Machine-learning estimates for possibly hypothetical materials (not calculations).

At the ML-DFT-HSE06 level, Zn on the Mo site (Zn$_{\mathrm{Mo}}$) in MoO$_4$Zn (No. 15) (remark: further charges may be stable) shows a (-1/0) defect level above the top of the valence band of 1.86 eV. At the ML-DFT-r2SCAN level, Al$_3$B$_9$CaF$_3$H$_9$ (No. 159) (remark: without LO-TO splitting) shows an ω$_{max}$(Γ) of 2592 cm⁻¹. At the ML-DFT-HSE06 level, AgMgGaO3 (Cm) shows an ion-clamped dielectric constant of 3.74. According to ML-DFT-r2SCAN, N$_3$NaTh$_2$ (No. 43) has a hole effective mass of 1.36 m_e. At the ML-DFT-HSE06 level, CdFr$_2$HgS$_3$ (No. 148) shows an ion-clamped dielectric constant of 4.04. According to ML-r2SCAN+rVV10 with HSE06 band edges, Na(110) bonded to Y$_2$SiO$_5$($\bar{1}$11) has an electron barrier height of 1.71 eV. At the ML-DFT-r2SCAN level, Ge5Si3O16 (P3121) shows a ΔE$_f$ of -2.23 eV atom⁻¹. At the ML-DFT-r2SCAN level, B$_{10}$Ta$_4$Ti (No. 191) shows a G-modulus of 224 GPa. According to an ML model of a dielectric-dependent hybrid + SOC, the junction between NaTaO$_3$ and KTaO$_3$, strained to KSbO$_3$ (001) (remark: this method failed a lab check) has a VBO (NaTaO$_3$ relative to KTaO$_3$) of 0.03 eV. At the ML-r2SCAN+rVV10 level, a (130)-oriented BaPdSr$_2$ surface (No. 63) shows a vacuum work function of 2.55 eV. At the ML model of the study of adsorption in HSE06+D4 (starting from r2SCAN's structures) level, a (001)-oriented Ba$_2$S surface (No. 129) shows a NH$_3$ adsorption energy (HSE06+D4) of -0.76 eV. According to an ML model of a dielectric-dependent hybrid + SOC, the junction between Y$_{0.5}$La$_{0.5}$GaO$_3$ and KNbO$_3$, strained to La$_{0.5}$Bi$_{0.5}$AlO$_3$ (001) (remark: this method failed a lab check) has a VBO (La$_{0.5}$Y$_{0.5}$GaO$_3$ relative to KNbO$_3$) of -0.15 eV. According to ML-r2SCAN+rVV10, hexagonal Ti(0001) on top of orthorhombic Cr$_3$C$_2$(001) (remark: this method failed a lab check) has a W$_{sep}$ of 5.48 J/m2. At the ML-r2SCAN+rVV10 level, Pmc21 ScAlN2(010) [wurtzite (10-10)] on C2/c Nb2O5(100) (remark: this method failed a lab check) shows a W$_{sep}$ of 2.02 J/m2. At the ML-DFT-r2SCAN level, KNNa$_2$ (No. 2) shows a predicted bandgap of 0.00 eV. According to ML-DFT-r2SCAN, Hg-doped Ag at 600 K has a ΔG$_{seg}$ (bulk → GB) of -0.13 eV. According to ML-DFT-r2SCAN, the amorphous HfO$_2$/Ir$_3$Bi interface (remark: a learned potential made the glass) has an ideal work of separation with unrelaxed surfaces of 0.32 J/m2. According to ML-DFT-r2SCAN, Au$_3$BeTi$_2$ (No. 65) has a predicted bandgap of 0.00 eV. At the ML-r2SCAN+rVV10 with HSE06 band edges level, hexagonal WS$_2$(0001) covered by tetragonal CuGaTe$_2$(110) shows a VBO (CuGaTe$_2$ relative to WS$_2$) of 0.39 eV. According to ML-r2SCAN+U+rVV10, Cl$_2$IKMn (No. 11) has a hole effective mass of 4.1 m_e. At the ML-r2SCAN+rVV10 level, bilayer ZrO$_2$ (remark: this method failed a lab check) shows a work of separation W$_{sep}$ of 0.399 J/m2. According to ML-DFT-r2SCAN, the InP(110)/Ca$_5$Ge$_3$ interface has an interface energy E$_{int}$ of -0.53 J/m2. According to ML-r2SCAN+rVV10, fcc Pt(111) on top of tetragonal RuIn$_3$(101) (remark: this method failed a lab check) has a W$_{sep}$ of 3.43 J/m2. At the ML-DFT-r2SCAN level, Ge$_2$SbSc$_2$SrY$_2$ (No. 123) shows a bulk modulus K of 62 GPa.